Estimates, from a fitted model

Columns: ML-estimated fundamental gap [eV]; ML-estimated modulus of rigidity [GPa]
Mn$_{0.9016}$In$_{0.0784}$Cu$_{2.05}$Sn$_{0.99}$Se$_{4}$ is 1.2 19.9
La$_{3}$TiNiB$_{3}$O$_{12}$ is 3.1 60
Cs0.8K0.2GaSe2 is 2.7 9.3
R$\bar{3}$m Y$_{2}$CdTe$_{4}$ is 1.2 16.4
KCdAs is 0.43 19.1
Mn0.8Co0.2Al2O4 is 4.6 91
Ti0.62Ge0.38O2 is 3.2 108
Nb$_{2}$Tl$_{4}$Te$_{11}$ is 0.57 10.2
K₃GdBr₆ is 4.7 7.2
Zn$_{2}$AsN$_{3}$ is 2.8 87
SrNb2P2O11 is 3.5 48.9
Cl$_{0.728}$F$_{0.182}$Se$_{2}$ is 2.0 7.8
Sn$_{0.35}$Te$_{0.3}$Pb$_{0.65}$Se$_{0.7}$ is 0.10 24.8
InAlZn0.75Ba0.25O4 is 3.8 64
Zn$_{3}$ScCrO$_{6}$ is 3.2 68
Cu$_{1.85}$Zn$_{0.66}$Mn$_{0.44}$SnS$_{4.05}$Se$_{0.05}$ is 1.6 26.5
K$_{2}$Mg$_{3}$In$_{6}$Bi$_{2}$S$_{16}$ is 2.0 21.2
HfS0.97Se1.03 is 1.5 25.9
P2$_{1}$2$_{1}$2 Nb$_{2}$Zr$_{0.06}$P$_{0.94}$S$_{10}$ is 1.8 10.2
Ca$_{0.96}$Sc$_{0.04}$TiN$_{2}$ is 1.7 58
Pnma GeS$_{0.42}$Te$_{0.58}$ is 0.78 17.0
Pb$_{0.02}$Ba$_{0.98}$TiO$_{3}$ is 3.2 74
K$_{0.02}$Cs$_{2}$ZrTe$_{4}$Ag$_{1.98}$ is 1.9 10.2
Fe$_{0.1683}$Ca$_{0.0017}$ZrSe$_{2}$ is 0.44 26.5
Eu3Al2P4 is 0.9 36.9
Rb$_{4}$PbF$_{6}$ is 5.7 11.0
CaSnPO$_{4}$ is 3.7 31.2
LiAg$_{0.15}$Cu$_{2.85}$TiTe$_{4}$ is 1.3 15.9
Ba$_{7}$(PbS$_{3}$)$_{5}$ is 1.8 17.6
O$_{0.67}$C$_{0.22}$N$_{0.78}$ is 4.4 4.76
LaAg$_{5}$Hg$_{2}$Se$_{6}$ is 0.9 16.7
K$_{2}$CoH$_{4}$S$_{2}$O$_{10}$ is 3.9 17.7